A fitted model's guesses (not first-principles results):

ML-r2SCAN+rVV10 with HSE06 band edges run on Ag3Sn(001) deposited on SiS2(110) (remark: this method failed a lab check) finished: n-type SBH = 0.87 eV
ML-DFT-r2SCAN run on amorphous Ta16.2Ge11.2Sr8.7O48.6N15.3 (remark: a learned potential made the glass) finished: E_form = -2.33 eV atom⁻¹
ML-r2SCAN+rVV10 with HSE06 band edges run on I4/mmm VNi3(001) on P-3m1 Sm2O2S(0001) (remark: this method failed a lab check; 4f levels left out) finished: n-type SBH = 0.98 eV
ML-r2SCAN+rVV10 run on amorphous Si-Hf-P-O (cation ratio Si:Hf:P = 44:39:17) (remark: a learned potential made the glass) finished: mass density ρ_m = 4.62 g/cc
ML-DFT-r2SCAN run on K3Gd(PO4)2 (P2_1/m), T = 300 K finished: κ_L (isotopically pure) = 1.22 W/(m·K)
ML-DFT-r2SCAN run on Ga (Fm-3m), yttrium dissolved at low concentration finished: solution enthalpy referenced to the pure solute element = -1.38 eV
ML-DFT-r2SCAN run on CaMnNI (Pmmn), (100) surface finished: VBM depth below vacuum = 4.49 eV
ML-DFT-r2SCAN run on Ag2PdF4 (I4/mmm), (101) surface finished: surface energy = 0.32 J/m^2
ML-DFT-r2SCAN run on Mn4CuAlC2 (P-6m2) finished: formation energy = -0.07 eV atom⁻¹
ML-DFT-r2SCAN run on HfCu2NF7 (Imma), (121) surface finished: surface energy = 0.35 J/m^2
ML-HSEsol run on MgCdTe2 (Pban) finished: formation energy = -0.74 eV atom⁻¹
ML-DFT-r2SCAN run on TlCu3Ti2S5 (P-6m2) finished: formation energy = -0.91 eV atom⁻¹